Surrogate-model predictions

When Pm-3m TmIn3(110) on Fm-3m Na2S(110) is calculated with ML-estimated r2SCAN+rVV10 (remark: this method failed a lab check: work of separation), the work of separation is 1.2 J m⁻².
When Pt2B(0001) [P6_3/mmc]/Si2N2O(010) [Cmc2_1] is calculated with ML-estimated r2SCAN+rVV10 (remark: this method failed a lab check: work of separation), the work of separation is 2.2 J m⁻².
When Pnma Sr2Ge(001) on P63mc AlN(10-10) is calculated with ML-estimated r2SCAN+rVV10, the work of separation is 1.3 J m⁻².
We ran ML-estimated r2SCAN+rVV10 on Pm-3m PaIr3(100) on Pnma Sb2Se3(100) (remark: this method failed a lab check: work of separation) and found that its work of separation is 2.7 J m⁻².